Within ML-r2SCAN+rVV10, a dilute Sn dopant in antimony in R-3m is found to have a solution enthalpy referenced to the pure solute element of 0.05 eV.

Within ML-r2SCAN with HSE06 band edges, PdCu3 on top of Cd2SeTe(001) (remark: this method failed a lab check) is found to have a Schottky barrier height for electrons of 0.07 eV.

Within ML-HSEsol, CaZn2Si3O9 in C2/c is found to have an estimated energy gap of 5.85 eV.

Ge2TeS6 in C2/c was studied in ML-DFT-HSE06, where its estimated energy gap equals 2.11 eV.